Properties predicted by machine learning for possibly hypothetical materials (not calculations).

With ML-DFT (r2SCAN), we obtain for cubic Sc3PC (#221) a phonon contribution to the Helmholtz free energy (T = 298 K) of 18 meV atom⁻¹.
Calculations on Hf4PtN2 (Cmcm) with ML-DFT (r2SCAN) yield an ε″ (interband, 0.75 eV) of 38.8.
Calculations on monoclinic CoFe2Si2 (#12) with ML-DFT (r2SCAN) yield a smallest eigenvalue of the unscreened plasma frequency tensor of 2.47 eV.
With ML-DFT (r2SCAN), we obtain for orthorhombic SnY2Mg3 (#65) a smallest eigenvalue of the unscreened plasma frequency tensor of 3.04 eV.
With ML-r2SCAN+rVV10 shifted to the HSE06 gap, we obtain for orthorhombic BiCa4S2 (#63) a lowest photon energy with direct absorption coefficient α_dir ≥ 10 μm⁻¹ of 1.61 eV.
With ML-DFT (r2SCAN), we obtain for tetragonal AlGa2Ru (#102) a linear pressure coefficient of Eg of -7 meV/GPa.
Calculations on triclinic BaV2O6 (barium metavanadate) (#2) with ML-r2SCAN+U yield a centroid of the phonon DOS of 382 cm^-1.
Calculations on triclinic C30H14F10 (#2) with ML-r2SCAN+rVV10 yield a ΔE(VB1–VB2) of 0.261 eV.